{"compound": "In0.875Ga0.125As/In0.75Al0.25P on InAs(001)", "method": "ML-HSE06 + spin-orbit coupling", "remark": "this method failed a lab check", "VBM of the first layer relative to the second layer [eV]": 0.3}
{"compound": "Mn7Rh6", "space_group": "R-3m", "system": "Rh–Mn antisite pair, charge: 0", "method": "ML-r²SCAN", "close anti-site pair energy [eV]": 0.3}
{"compound": "Rb3Ba4Nb3Te12", "space_group": "P1", "method": "ML-HSE06+D3", "estimated band gap [eV]": 1.0}
{"compound": "Nb2AlGaGe2O12", "space_group": "C2/c", "method": "ML-r²SCAN", "electron band mass [m_e]": 1.8}
{"compound": "TiSn3O8", "space_group": "Pmmm", "method": "ML-r²SCAN", "B0 [GPa]": 216}
{"compound": "zinc metal", "space_group": "I41/amd", "system": "isolated Zr solute atom", "method": "ML-r²SCAN", "heat of solution with respect to the pure elemental solute [eV]": -0.5}
{"compound": "ZnSe/Ge0.9375Sn0.0625 on AlSb(001)", "method": "ML-HSE06 + spin-orbit coupling", "remark": "this method failed a lab check", "VBM of the first layer relative to the second layer [eV]": -1.3}
{"compound": "Re3Ge7 (130)", "space_group": "Cmcm", "method": "ML-BEEF-vdW, on RPBE's structures", "BEEF-vdW adsorption energy of CO [eV]": -1.7}
{"compound": "Ca2MgGa9", "space_group": "P4/mmm", "method": "ML-r²SCAN", "plasma energy ħω_p [eV]": 6.6}
{"compound": "BaAmSnPdO6", "space_group": "Cm", "method": "ML-r2SCAN+U", "hole eff. mass [m_e]": 4}
{"compound": "Ca3As14", "space_group": "P21/c", "system": "point defect Se_{As}", "method": "ML-r2SCAN+rVV10 with HSE06 band edges", "remark": "further charges may be stable", "donor level (0/+) above Ev [eV]": 1.1}
{"compound": "VLa4N5 (011)", "space_group": "Immm", "method": "ML-r²SCAN", "E_vac − EF [eV]": 2.2}
{"compound": "Ba0.5Pb0.5SnO3/CaSnO3 heterostructure (substrate: La0.5Y0.5AlO3(001))", "method": "an ML model of a dielectric-dependent hybrid + spin-orbit coupling", "remark": "this method failed a lab check", "CBM of the second layer relative to the first layer [eV]": 1.2}
{"compound": "AgMg4Os2H13 (10-10)", "space_group": "P63/mmc", "system": "from the bulk band edges", "method": "ML-HSE06", "ionisation energy [eV]": 5.6}
{"compound": "Sc2Tl2SnP2S9", "space_group": "P-1", "method": "ML-HSE06", "estimated band gap [eV]": 2.5}
{"compound": "Rb6Mn2VO9", "space_group": "P-1", "method": "ML-r²SCAN", "ΔEf [eV atom⁻¹]": -2.0}